Machine-learning estimates, not calculations

zinc-blende GaP (F-43m), Nb on Ga's site next to Ti on Ga's site | ML-HSE06 (remark: shallow levels aren't counted) | ε(+3/+2) − Ev: 0.19 eV